At the ML-r2SCAN meta-GGA level, the Ti-Al compound Ti2Al7 in P-3m1, No. 164 shows a K of 107 GPa. According to ML-r2SCAN meta-GGA, the Sr-Cu-Ga-Al compound Sr2Cu6GaAl in R-3m, No. 166 has a K of 71 GPa. At the ML-r²SCAN+rVV10 level, C7H9Br4Ho2NO in P-1, No. 2 shows a K of 16 GPa. According to ML-r2SCAN meta-GGA, the Ca-Y-Li-Sn compound CaYLiSn in Amm2, No. 38 has a K of 41 GPa. According to ML-r²SCAN+rVV10, ordered Zr0.5Ti0.5Se2 in P2/m, No. 10 has a K of 29 GPa. At the ML-r2SCAN meta-GGA level, ordered CaAl0.2Ga0.8 in P4/mmm, No. 123 shows a K of 41 GPa. According to ML-r2SCAN meta-GGA, KGe2P3 in C2/c, No. 15 has a K of 32 GPa. According to ML-r2SCAN meta-GGA, ordered Hf0.5Zr0.5Ni3 in P4/mmm, No. 123 has a K of 196 GPa. At the ML-r2SCAN meta-GGA level, francium palladium hydride (Fr3PdH5) in R3m, No. 160 shows a K of 16 GPa. According to ML-r2SCAN meta-GGA, the Ga-Ni-Pd-Ru compound Ga8Ni3Pd4Ru in C2, No. 5 has a K of 163 GPa. At the ML-r²SCAN+rVV10 level, TlInCu2O12F4 in C2/c, No. 15 shows a K of 31 GPa. According to ML-r2SCAN meta-GGA, Y4CoGe2As4Rh11 in P31m, No. 157 has a K of 163 GPa. At the ML-r2SCAN meta-GGA level, scandium silver arsenide (Sc3Ag3As4) in I-43d, No. 220 shows a K of 88 GPa. According to ML-r²SCAN+rVV10, BaN4Te2 in Pnma, No. 62 has a K of 29 GPa. According to ML-r2SCAN meta-GGA, ThFe6P4 in P-6m2 has a K of 122 GPa. According to ML-r2SCAN meta-GGA, CaTi4Cl2F6 in C2/m, No. 12 has a K of 37 GPa. At the ML-r2SCAN meta-GGA level, the Rh-Pt-In-Al compound RhPtInAl in F-43m, No. 216 shows a K of 173 GPa. At the ML-r²SCAN+rVV10 level, TlSb2F10 in Cc, No. 9 shows a K of 17 GPa. At the ML-r2SCAN meta-GGA level, MgHf4N5 in I4/m shows a K of 262 GPa. According to ML-r2SCAN meta-GGA, palladium silver silicide (Pd5AgSi) in P4/mmm, No. 123 has a K of 162 GPa. At the ML-r2SCAN meta-GGA level, the Mg-In-Ga-Rh compound Mg18In4GaRh in P63/mmc, No. 194 shows a K of 47 GPa. According to ML-r2SCAN meta-GGA, YPdCuAl2 in I4mm has a K of 108 GPa. At the ML-r2SCAN meta-GGA level, ZrIrSn2 in Cmcm shows a K of 127 GPa. At the ML-r2SCAN meta-GGA level, sodium magnesium oxide (Na6MgO8) in P1, No. 1 shows a K of 51 GPa.